# Estimates from a network trained on simulations for real and hypothetical materials (not first-principles results)

a CuSe2/CdTe(110) stack was studied in ML-r2SCAN with HSE06 band edges (remark: this method failed a lab check), where its n-type barrier height equals 0.56 eV.

an Y3Au2/Si(110) stack was studied in ML-r2SCAN with HSE06 band edges (remark: this method failed a lab check), where its n-type barrier height equals 0.38 eV.

an AuCu/Cd2SeTe(001) stack was studied in ML-r2SCAN with HSE06 band edges (remark: this method failed a lab check), where its n-type barrier height equals 0.11 eV.

a Ti3Ga/AlN(0001) stack was studied in ML-r2SCAN with HSE06 band edges (remark: this method failed a lab check), where its n-type barrier height equals 2.80 eV.

Within ML-r2SCAN with HSE06 band edges, a Lu5Si3/ZnO(0001) stack (remark: this method failed a lab check) is found to have an n-type barrier height of -0.36 eV.

a ScP/AlN(10-10) stack was studied in ML-r2SCAN with HSE06 band edges (remark: this method failed a lab check), where its n-type barrier height equals 2.55 eV.

Within ML-r2SCAN with HSE06 band edges, a Hf3Si2/SiGe(110) stack (remark: this method failed a lab check) is found to have an n-type barrier height of 0.55 eV.

Within ML-r2SCAN with HSE06 band edges, a ScNi/AlGaAs2(110) stack (remark: this method failed a lab check) is found to have an n-type barrier height of 0.63 eV.

Within ML-r2SCAN with HSE06 band edges, a Rh2Si/GaN(000-1) stack (remark: this method failed a lab check) is found to have an n-type barrier height of 1.05 eV.

Within ML-r2SCAN with HSE06 band edges, a CaGe/Ge(110) stack (remark: this method failed a lab check) is found to have an n-type barrier height of 0.60 eV.

Within ML-r2SCAN with HSE06 band edges, a HfPd3/6H-SiC(0001) stack (remark: this method failed a lab check) is found to have an n-type barrier height of 1.31 eV.

a FeB4/F-terminated diamond(110) stack was studied in ML-r2SCAN with HSE06 band edges (remark: this method failed a lab check), where its n-type barrier height equals 1.01 eV.